Calculated results with some random noise added

compound, symmetry, system, method, remark, result
MgO, Fm-3m, B on Mg's site next to Sc on Mg's site, approximate HSE06, B_Mg–Sc_Mg(-2) has rearranged away from the named sites, double acceptor level (-1/-2) above Ev 6.5 eV
GaN (gallium mononitride), -, In_Ga–Beᵢ, approximate HSE06, -, E_bind (positive if bound) for neutral defects 0.55 eV
monoclinic hafnium dioxide, P2₁/c, Ca_Hf–Zr_Hf, approximate HSE06, -, E_bind (positive if bound) for Fermi energy at mid-gap 0.01 eV
2H-MoS2, P63/mmc, C on S's site next to Se on S's site, approximate HSE06, -, E_bind (positive if bound) for Fermi energy at the valence band edge 0.14 eV
monoclinic zirconium oxide, -, Hᵢ–Oᵢ, approximate HSE06, -, E_bind (positive if bound) for Fermi level at the host's own trapped hole's level -1.06 eV
cubic BN (boron nitride), F4̄3m, C_B–Mg_B, approximate HSE06, -, donor level (+1/0) above Ev 0.6 eV
α-aluminium oxide, -, Zn_Al–Zr_Al, approximate HSE06, -, acceptor level (0/-1) above Ev 6.59 eV
alpha-quartz silicon(IV) oxide, P3₂21, Al_Si–S_O, approximate HSE06, -, E_bind (positive if bound) for Fermi energy at mid-gap -0.17 eV
α-quartz GeO2, P3121, vacancy of O next to a vacancy of O, approximate HSE06, v_O–v_O(+4) may not be converged, E_bind (positive if bound) for (v_O-v_O)[+4] formed from v_O[+2] + v_O[+2] -0.26 eV
tetragonal TiO₂ (titanium(IV) oxide), P4₂/mnm, "interstitial tantalum (Taᵢ) diffusion, rutile, charge state +5", approximate HSE06, "r2SCAN's barrier changed by -0.34 eV from the smaller supercell to the larger, so it may not be converged in the cell's size; In r2SCAN another form that isn't compact lies up to 0.2 eV below the one that the barrier counts from", migration energy barrier Em parallel to the (0 0 1) plane 2.19 eV
AlAs (aluminium arsenide), -, "diffusion of arsenic-site phosphorus via arsenic vacancies, charge state +1", approximate HSE06, "The lowest form's or the saddle's largest moves, in the smaller cell and then in HSE06, add up to over 0.8 Å, so HSE06's value is less sure", migration barrier for 3D percolation 2.85 eV
β-Ga2O3, C2/m, F on O's site next to a vacancy of Ga, approximate HSE06, -, donor level (+1/0) below Ec 3.71 eV
bixbyite yttrium(III) oxide, -, F_O–F_O, approximate HSE06, -, E_bind (positive if bound) for (F_O-F_O)[+2] formed from F_O[+1] + F_O[+1] -0.46 eV
hexagonal BeO (beryllium monoxide), P6₃mc, "interstitial bromine (Brᵢ) diffusion, wurtzite, charge state +1", approximate r2SCAN, -, migration energy barrier Em parallel to the (0 0 1) plane 2.12 eV
hafnon (hafnium(IV) silicate), -, Y_Hf–Hᵢ, approximate HSE06, -, E_bind (positive if bound) for (Y_Hf-Hᵢ)[0] formed from Y_Hf[-1] + Hᵢ[+1] 0.21 eV
β-Si3N4, P63/m, Ti on Si's site next to a vacancy of N, approximate HSE06, -, E_bind (positive if bound) for (Ti_Si-v_N)[-1] formed from Ti_Si[0] + v_N[-1] 1.72 eV
4H-carborundum, P6₃mc, P_C–Nᵢ, approximate HSE06, -, transition level (+2/0) above Ev 0.68 eV
TiN (titanium(III) nitride), -, diffusion of nitrogen-site phosphorus via nitrogen vacancies, approximate r2SCAN, -, migration barrier for 3D percolation 3.13 eV
GaAs (gallium monoarsenide), -, "interstitial boron (Bᵢ) diffusion, charge state +1", approximate r2SCAN, -, migration barrier for 3D percolation 0.23 eV
Si (elemental silicon), -, As_Si–B_Si, approximate HSE06, -, E_bind (positive if bound) for Fermi energy at the valence band edge 0.39 eV
monoclinic ordered Hf₀.₅Zr₀.₅O₂, Pc, "C_O–C_O, an ordered alloy", approximate HSE06, a level of C_O–C_O may be missing, E_bind (positive if bound) for (C_O-C_O)[+2] formed from C_O[0] + C_O[+2] 5.18 eV
rutile tin(IV) oxide, -, Zn_Sn–Hᵢ, approximate HSE06, -, E_bind (positive if bound) for (Zn_Sn-Hᵢ)[0] formed from Zn_Sn[-1] + Hᵢ[+1] 1.4 eV
monoclinic InGaZnO₄ (indium gallium zinc oxide), P2/m, "Ga_Zn–W_In, an ordered alloy", approximate HSE06, Ga_Zn–W_In(+4) may not be converged; W_In(+3) may not be converged, E_bind (positive if bound) for Fermi energy at the valence band edge -0.81 eV
CoSi2, Fm-3m, "Ru migration by the vacancy mechanism, fluorite-type, on Co's site, paired with a vacancy of Co", approximate r2SCAN, -, migration barrier for 3D percolation 2.4 eV
AlN (aluminium nitride), -, C_N–v_N, approximate HSE06, C_N(+5) may not be converged, E_bind (positive if bound) for Fermi energy at the valence band edge -1.09 eV
rhombohedral LaAlO3, R-3c, Sr on La's site next to a vacancy of O, approximate HSE06, -, E_bind (positive if bound) for (Sr_La-v_O)[+1] formed from Sr_La[-1] + v_O[+2] 0.97 eV